{"formula": "PdNa2SeS", "sg": "Cmc21", "case": "temp. 300 K", "xc": "ML-r²SCAN", "median mean free path of heat-carrying phonons [nm]": 10.7}
{"formula": "amorphous Nb43Sr28Mg25Si4 oxide", "xc": "ML-r²SCAN+rVV10", "remark": "a learned potential made the glass", "mean bond length [Å]": 2.188}
{"formula": "AuRb3PSe7", "sg": "P-1", "xc": "ML-r²SCAN+rVV10", "cohesive energy Ec [eV atom⁻¹]": 3.15}
{"formula": "W2GaAuCa", "sg": "I4mm", "xc": "ML-r²SCAN", "electronic density of states N(EF) with SO coupling [per eV per atom]": 0.516}